These calculated values have been blurred a little, so none is exact

## monoclinic HfO<sub>2</sub>, Ta<sub>i</sub> diffusion, q=+5
approximate r²SCAN results
migration energy along [1 0 1]: 2.37 eV

## rutile SnO<sub>2</sub>, migration of the Ga<sub>Sn</sub>–Vac<sub>Sn</sub> pair, q=-5
approximate r²SCAN results
remark: r2SCAN's barrier changed by -0.32 eV from the smaller supercell to the larger, so it may not be converged in the cell's size; The guest and the vacancy have formal charges of one sign, so they may repel, and be kept together only by the definition
migration energy along [0 0 1]: 1.89 eV

## TiO2 [I41/amd], P migration by the interstitial mechanism, anatase, charge +5
approximate r²SCAN results
migration barrier in all three dimensions: 2.21 eV

## Ag, migration of the W<sub>Ag</sub>–Vac<sub>Ag</sub> pair
approximate r²SCAN results
remark: The lowest form has the vacancy as far from the guest as the definition allows, so they may repel, and be kept together only by the definition
migration barrier in all three dimensions: 1.07 eV

## corundum Al<sub>2</sub>O<sub>3</sub>, Ge<sub>i</sub> diffusion, q=+4
approximate r²SCAN results
migration barrier in all three dimensions: 3.41 eV

## GaN, migration of the In<sub>Ga</sub>–Vac<sub>Ga</sub> pair, q=-3
approximate HSE results
migration barrier in the (0 0 1) plane: 1.93 eV